Estimates from a network trained on simulations for materials that may not exist (not simulated directly).

K21Zn2H27Cl10 (R-3c) by ML-r2SCAN+rVV10 → hole effective mass m$_h$* in the (001) plane 20 m_0
ScHfNbO$_6$ (I4$_1$/a, No. 88) by ML-r²SCAN → hole effective mass m$_h$* in the (001) plane 2.5 m_0
YNiCrO6 (P-31c) by ML-r2SCAN+U → hole effective mass m$_h$* in the (001) plane 4 m_0
Ba2La3Si3O12F (P63/m) by ML-r²SCAN → hole effective mass m$_h$* in the (001) plane 9 m_0
ZnRu$_2$O$_6$ (P4$_2$/mnm, No. 136) by ML-r²SCAN → hole effective mass m$_h$* in the (001) plane 2.2 m_0
K$_2$Sr(CO$_3$)$_2$ (R$\bar{3}$m, No. 166) by ML-r²SCAN → hole effective mass m$_h$* in the (001) plane 1.6 m_0
SrZnSbBr (R$\bar{3}$m, No. 166) by ML-r2SCAN+rVV10 → hole effective mass m$_h$* in the (001) plane 0.4 m_0
RaBi2Ta2O9 (I4/mmm) by ML-r²SCAN → hole effective mass m$_h$* in the (001) plane 1.7 m_0
ZnAs$_2$ (P4$_3$2$_1$2, No. 96) by ML-r²SCAN → hole effective mass m$_h$* in the (001) plane 0.7 m_0
Sc3Y3C2O5 (P63/mmc) by ML-r²SCAN → hole effective mass m$_h$* in the (001) plane 0.4 m_0
RbTm3Cr2O8(OH)6 (R-3m) by ML-r²SCAN → hole effective mass m$_h$* in the (001) plane 2.1 m_0
BaGe(BO$_3$)$_2$ (R$\bar{3}$, No. 148) by ML-r²SCAN → hole effective mass m$_h$* in the (001) plane 2.7 m_0
AgLu(CO$_3$)$_2$ (P$\bar{4}$2$_1$m, No. 113) by ML-r²SCAN → hole effective mass m$_h$* in the (001) plane 7 m_0
InGeAsS (P3m1) by ML-r2SCAN+rVV10 → hole effective mass m$_h$* in the (001) plane 1.3 m_0
LaTiIrO$_6$ (P312, No. 149) by ML-r2SCAN+U → hole effective mass m$_h$* in the (001) plane 6 m_0
Be$_3$Ga$_2$Cr$_{12}$Se$_{24}$ (I$\bar{4}$m2, No. 119) by ML-r²SCAN → hole effective mass m$_h$* in the (001) plane 2.5 m_0
SrHgTe$_2$ (P6$_3$, No. 173) by ML-r2SCAN+rVV10 → hole effective mass m$_h$* in the (001) plane 1.0 m_0
Tl$_4$Pt$_3$Pb$_2$Br$_5$Cl$_9$ (I4mm, No. 107) by ML-r2SCAN+rVV10 → hole effective mass m$_h$* in the (001) plane 1.4 m_0
Sc(OH)$_3$ (P6$_3$/m, No. 176) by ML-r²SCAN → hole effective mass m$_h$* in the (001) plane 2.8 m_0
La$_8$Si$_3$C$_9$N$_{24}$ (P31m, No. 157) by ML-r²SCAN → hole effective mass m$_h$* in the (001) plane 3 m_0
LiSrGaF$_6$ (P$\bar{3}$1c, No. 163) by ML-r²SCAN → hole effective mass m$_h$* in the (001) plane 26 m_0
Ca$_2$GeO$_3$Cl$_2$ (I4/m, No. 87) by ML-r²SCAN → hole effective mass m$_h$* in the (001) plane 7 m_0
ScCuGe$_2$Se$_6$S$_4$ (R3m, No. 160) by ML-r2SCAN+rVV10 → hole effective mass m$_h$* in the (001) plane 1.2 m_0
CsCdBr3 (R3m) by ML-r2SCAN+rVV10 → hole effective mass m$_h$* in the (001) plane 1.2 m_0